# Learned estimates of DFT results for real and hypothetical materials (not first-principles results)

formula  space group  functional  maximum ρλ over the transport axes [×10⁻¹⁶ Ω m²]
Ti<sub>6</sub>RhBi<sub>2</sub>  #189  ML-DFT-r2SCAN  65
Ti<sub>2</sub>Si<sub>2</sub>AsSe  #9  ML-DFT-r2SCAN  60
RhPd<sub>2</sub>AgIn<sub>4</sub>  #166  ML-DFT-r2SCAN  13.3
Ti3Mn2Cd  R-3m  ML-DFT-r2SCAN  22.0
Sc2FeSi6  Pbam  ML-DFT-r2SCAN  58
orthorhombic LaP2Ti  Pnma  ML-DFT-r2SCAN  70
Mg<sub>2</sub>Ir<sub>3</sub>Si  #166  ML-DFT-r2SCAN  17.2
SnCu<sub>3</sub>Ga  #74  ML-DFT-r2SCAN  17.8
CrAu<sub>3</sub>  #139  ML-DFT-r2SCAN  21.1
Sr2LaYS4  P2/m  ML-r2SCAN+rVV10  23.5
SrPdCu  #187  ML-DFT-r2SCAN  23.7
La<sub>8</sub>Y<sub>4</sub>S<sub>3</sub>  #38  ML-r2SCAN+rVV10  55